According to ML-r2SCAN, Ca2ScAl4InPd2Pt (Cm, No. 8) has a permittivity at 633 nm (ε2) of 16.
At the ML-r2SCAN level, Ba3Au2In (P4/mmm, No. 123) shows a permittivity at 633 nm (ε2) of 9.
At the ML-r2SCAN level, La3Mg2Ta18In7Hg6 (P4/mmm) shows a permittivity at 633 nm (ε2) of 22.
At the ML-r2SCAN level, TbCo2Ge2 (I4/mmm, No. 139) shows a permittivity at 633 nm (ε2) of 13.
At the ML-r2SCAN level, Yb5Mg8Ag16 (P3m1, No. 156) shows a permittivity at 633 nm (ε2) of 9.
At the ML-r2SCAN level, Ca3Hg4 (R-3) shows a permittivity at 633 nm (ε2) of 12.
At the ML-r2SCAN level, BaMnAgAs2 (I-4m2, No. 119) shows a permittivity at 633 nm (ε2) of 5.
According to ML-r2SCAN, ErCu2Ge3 (I4/mmm) has a permittivity at 633 nm (ε2) of 23.